crystal, symmetry, theory, effective hole mass [m_0]
BaAgScSe2S, "Cmcm, orthorhombic", ML-r²SCAN, 0.63
ordered Ba0.125Sr0.875Te0.5S0.5, "P1, triclinic", ML-r²SCAN+rVV10, 0.79
NaSnSb4AsO11, "C2/c, monoclinic", ML-r²SCAN, 3.4
RbK4PdO2Se, "P4/mmm, tetragonal", ML-r²SCAN+rVV10, 7.1